Estimated by a model fitted to DFT

Calculations on Ti on Zr's site next to interstitial Cu in monoclinic ZrO2 [P21/c] with surrogate HSE06 (remark: shallow levels aren't counted) yield a transition level above valence band (0/-1) of 4.76 eV.
Calculations on Hf migration by the interstitial mechanism in WSe2 [P63/mmc] (bulk 2H, charge +4) with surrogate r2SCAN yield a rate-limiting migration barrier of 1.71 eV.
Calculations on a single F atom replacing O immediately neighbouring a single Fe atom replacing Al in α-Al2O3 with ML-HSE06 yield a binding energy associated with F_O(+1) + Fe_Al(-1) → F_O–Fe_Al(0) of 0.85 eV.
With surrogate r2SCAN, we obtain for C on O moving with a neighbouring V_O in charge state 0 in GeO2 [P3121] (α-quartz) a migration barrier of 3.03 eV.
Calculations on F replacing a S atom next to Hf replacing a Zn atom in zinc-blende ZnS with ML-estimated HSE06 yield a E_B (neutral) of 1.57 eV.
Calculations on Ca on Zr's site next to Li on Hf's site in Hf0.5Zr0.5O2 in hafnia's polar orthorhombic form, with Hf and Zr in alternate (001) planes with ML-estimated HSE06 yield a binding energy with pair and constituents neutral of 1.35 eV.
Calculations on the Sc-on-Hf substitution next to Ca substituting for Hf in polar orthorhombic HfO2 with ML-HSE06 (remark: shallow levels aren't counted) yield a -1/-3 level below the conduction band minimum of 4.55 eV.
With ML-predicted r2SCAN, we obtain for interstitial Br atoms, q = +1 in zinc-blende ZnTe a migration barrier of 0.66 eV.
Calculations on Na on Si's site next to interstitial N in 4H-SiC [P63mc] with estimated HSE06 yield a reaction energy gain for Na_Si(0) + N_i(+1) → Na_Si–N_i(+1) of 2.09 eV.
With ML-HSE06, we obtain for a complex of Ga in place of one C atom and interstitial F in C [Fd-3m] a binding energy (positive if they attract) (Ga_C(+1) + F_i(-1) → Ga_C–F_i(0)) of 2.59 eV.
Calculations on Si occupying one Ga site and a single Cl atom replacing As side by side in In0.5Ga0.5As, with In and Ga in alternate (001) planes (the real alloy is mostly random) with ML-predicted HSE06 yield a binding energy when E_F lies at the conduction band's bottom of 0.31 eV.
With estimated HSE06, we obtain for the B_Al-P_N pair in wurtzite AlN a charge-conserving binding energy for B_Al(+1) + P_N(+2) → B_Al–P_N(+3) of 1.87 eV.
Calculations on the C_O-C_O pair in wurtzite ZnO [P63mc] with ML-estimated HSE06 yield a binding energy (positive if they attract) (between neutral defects) of 1.61 eV.
Calculations on a complex of a Cd atom occupying a Ga site and Zn substituting for Ga in wurtzite GaN [P63mc] with ML-HSE06 yield a binding energy (positive if they attract) (Cd_Ga(+1) + Zn_Ga(0) → Cd_Ga–Zn_Ga(+1)) of 0.43 eV.
With ML-estimated HSE06, we obtain for Ru on the Ge sublattice in the first coordination shell of substitutional Bi on the Ge site in alpha-Ge a binding energy (positive if they attract) (Bi_Ge(+1) + Ru_Ge(0) → Bi_Ge–Ru_Ge(+1)) of 0.38 eV.
With ML-estimated HSE06, we obtain for the C_O-Fe_i pair in β-Ga2O3 a binding energy of the complex formed via C_O(-1) + Fe_i(0) → C_O–Fe_i(-1) of 1.12 eV.